Machine-learning estimates, not calculations

{"compound": "monoclinic HfO2", "space_group": "P21/c, No. 14", "system": "Li_{Hf}-Sn_{Hf} complex", "method": "estimated DFT-HSE06", "pairing energy for Fermi level at the conduction band minimum (energy released on pairing) [eV]": -0.83}